Approximate values from a learned model for possibly hypothetical materials (not calculations):

GaInBa₂O₅ in Imma, No. 74, Sn_In / ML-HSE06 hybrid DFT (remark: further charges may be stable) / (+1/0) thermodynamic transition level above the valence band edge 2.9 eV
film of LaCu₂(0001) on AgCd₂GaS₄(110) / ML-r²SCAN+rVV10 (remark: this method failed a lab check) / work of separation (WoS) 1.8 J m-2
InBi₃Se₆ in Cmc2₁, No. 36, S_Se / ML-HSE06 hybrid DFT (remark: further charges may be stable) / (0/-1) thermodynamic transition level above the valence band edge 1.5 eV
(111)-oriented Ba₅Si₂N₆ surface in C2/c, No. 15 / ML-r2SCAN meta-GGA / surface energy σ 0.6 J m-2
Li₄B₉S₉ in P1̄, No. 2 / ML-r2SCAN meta-GGA / incompressibility 22 GPa
Bi₂Zr in Immm, No. 71 / ML-r2SCAN meta-GGA / formation energy from the elements -0.3 eV per atom
CdH₂F₄ in Fddd, No. 70 / ML-HSE06 hybrid DFT / predicted band gap Eg 7.1 eV
film of ZrTe₅(010) on PtSe₂(0001) / ML-r²SCAN+rVV10 (remark: this method failed a lab check) / work of separation (WoS) 0.3 J m-2
CaCoTiP₃O₁₂ in R3c, No. 161 / ML-r2SCAN meta-GGA / formation energy from the elements -2.6 eV per atom
a-Si₀.₈₄Mg₀.₁₆O₀.₅₀₂N₀.₈₉₂ / ML-r²SCAN with HSE06's shift (remark: a learned potential made the glass; this method failed a lab check) / predicted E_Tauc 4.9 eV
LiSbTeRuCl₇ in C2/c, No. 15 / ML-r²SCAN+rVV10 / mh* 5 m_0
Ba(110) on top of corundum-type Ga₂O₃(011̄2) / ML-r²SCAN+rVV10 (remark: this method failed a lab check) / interfacial cleavage energy 2.0 J m-2
a-Ge₂₀Sb₅₅S₂₅ (at.%) / ML-r²SCAN with HSE06's shift (remark: a learned potential made the glass; this method failed a lab check) / predicted E_Tauc 0.3 eV
CdSeO₃(H₂O) bilayer / ML-r²SCAN+rVV10 (remark: this method failed a lab check) / reversible work of separation per unit interface area 0.26 J m-2
Ag₆Nb₂Hf₄N₃ in R3̄m, No. 166 / ML-r2SCAN meta-GGA / predicted band gap Eg 0.0 eV
Al0.0625Ga0.9375As/In0.4375Al0.375Ga0.1875P on GaAs0.8125Sb0.1875(001) / ML-HSE06 + spin-orbit coupling (remark: this method failed a lab check) / conduction band discontinuity ΔEc (positive if higher in In₀.₄₃₇₅Al₀.₃₇₅Ga₀.₁₈₇₅P) 0.2 eV
film of NiMnSb(110) on RbLaS₂(101̄1) / ML-r²SCAN+rVV10 (remark: this method failed a lab check) / work of separation (WoS) 0.7 J m-2
(111)-oriented Cs₂PoBr₆ surface in Fm3̄m, No. 225, from the bulk band edges / ML-HSE06 hybrid DFT / ionization energy 6.7 eV
C₂₈H₂₉ClNbN₃O₄ in Pm, No. 6 / ML-r²SCAN+rVV10 / CBM effective mass 11 m_0
ordered Zr₀.₅Ti₀.₅Pd in P4/mmm, No. 123 / ML-r2SCAN meta-GGA / predicted band gap Eg 0.0 eV
a-(In₂O₃)₀.₃₈₉(SiO₂)₀.₄₃₁(GeO₂)₀.₁₈₁ / ML-r²SCAN+rVV10 (remark: a learned potential made the glass) / ΔEf -2.2 eV per atom
TaRh in I41md / ML-r2SCAN meta-GGA / direction-averaged coefficient of linear thermal expansion (CLTE) at 300 K 7 ppm/K
Zn₄Be₂B₂S₉ in I4̄, No. 82 / ML-r2SCAN meta-GGA / mh* 1.0 m_0
amorphous Ga21Ta9Se56Te14 / ML-r²SCAN with HSE06's shift (remark: a learned potential made the glass; this method failed a lab check) / predicted E_Tauc 1.3 eV